Estimated by a model fitted to DFT

## monoclinic HfO2, Ca_Hf-Ca_Hf pair
ML-HSE06 results
neutral binding energy: 0.58 eV

## 3C-SiC, nearest-neighbor pair of a Na_i interstitial and Ge on the Si site
ML-predicted HSE06 results
binding energy (positive if they attract) (Fermi level at the valence band's top): 0.07 eV